Output of a DFT surrogate for possibly hypothetical materials (not simulated directly):

ML-vdW-DF-cx gives triclinic Pd2Ir2Ni5Cu5Fe2 in P-1 a predicted band-gap energy of 0.00 eV.
ML-r2SCAN gives rhombohedral Tc3MoZrSc in R3m a predicted band-gap energy of 0.00 eV.